{"formula": "cubic vacancy-ordered double perovskite Rb2TeI6", "xc": "ML-r2SCAN+rVV10", "shear modulus [GPa]": 6.7}
{"formula": "Bi4Sc3InO16", "sg": "P2", "case": "Bi vacancy (V_Bi) diffusion, ion charge: 2, path: the easiest", "xc": "ML-HSE06 on a learned potential's paths", "migration barrier [eV]": 2.23}